Estimates, from a fitted model

# ML-estimated dielectric constant ε_∞; ML-estimated Debye temperature [K]; ML-estimated volume per atom V₀ [Å³]; ML-estimated total thermal conductivity [W/(m K)]
praseodymium iron selenide PrFe4Se12: 14.5 284 20.8 1.68
Y3SbO3: 7.8 346 18.56 2.25
magnesium chromium selenide MgCr2Se4: 7.4 266 21.6 3.29
lanthanum magnesium oxide La2MgO4: 4.32 452 13.77 3.31
cesium cadmium fluoride Cs2CdF4: 2.33 211 20.9 1.24
Ca5LaGaCo4O14: 5.0 474 11.81 2.62
GeRh4S8: 13.8 370 16.60 4.74
P63mc Al0.5Tl0.5N: 6.5 431 13.35 17.6
NaEuZnCd2P3: 11.3 264 22.1 2.02
LiNbSiO5: 3.68 566 11.57 3.26
LiI0.5Br0.5: 3.43 213 24.6 0.98
zinc barium platinum oxide ZnBaPt2O6: 5.2 299 13.48 3.82
sodium copper palladium fluoride NaCu3Pd3F19: 3.29 293 12.53 2.05
magnesium niobium oxide MgNbO3: 4.84 567 11.02 3.73
cobalt iridium oxide CoIr2O6: 11.3 446 10.43 30.3
BaVPS5: 5.2 247 23.5 1.26